Surrogate-model predictions

compound & functional & remark & work of separation (WoS) [J/m²] \\
\hline
Im-3m Nb(110) on P63/mmc MoSe2(0001) & estimated r2SCAN+rVV10 & this method failed a lab check: work of separation & 1.55 \\
P4/nmm CuMnAs(001) on P-6m2 WC(11-20) & estimated r2SCAN+rVV10 & - & 3.65 \\
Ta(110) (Im$\bar{3}$m) with an YSi$_2$(10$\bar{1}$1) (P6/mmm) overlayer & estimated r2SCAN+rVV10 & - & 3.76 \\
LaZn(111) (Pm$\bar{3}$m) with a NbSe$_2$(0001) (P6$_3$/mmc) overlayer & estimated r2SCAN+rVV10 & - & 2.06 \\